According to ML-DFT-r2SCAN, Fe5AsNi2 [No. 140] has a Drude plasma frequency calculated with r2SCAN of 3.92 eV. According to ML-DFT-r2SCAN, Ca3In7Ir4 [No. 18] has a Drude plasma energy ħΩ_p of 2.83 eV. According to ML-DFT-r2SCAN, Ca3Ta2Al5Se6 [No. 225] has a Drude plasma frequency calculated with r2SCAN of 1.83 eV. According to ML-DFT-r2SCAN, Sc3B2N3 [No. 10] has a Drude plasma energy ħΩ_p of 3.41 eV. According to ML-DFT-r2SCAN, YScPt4In2 [No. 187] has a Drude plasma energy ħΩ_p of 4.66 eV. According to ML-DFT-r2SCAN, LaMgRh2Ga2 [No. 164] has a Drude plasma energy ħΩ_p of 4.30 eV. At the ML-r2SCAN+rVV10 level, Sc3InSe4 [Im-3m] shows a Drude plasma energy ħΩ_p of 3.78 eV. According to ML-DFT-r2SCAN, Li2RhH3 [No. 71] has a Drude plasma energy ħΩ_p of 4.95 eV.